Approximate values from a learned model for known or invented materials

formula & symmetry & method & shear modulus [GPa] \\
\hline
Ca$_{2}$YPaN$_{4}$ & P2/m & ML-r²SCAN & 91 \\
Cr$_{4}$O$_{5}$Cl$_{2}$ & P$\bar{1}$ & ML-r²SCAN+U+rVV10 & 44.3 \\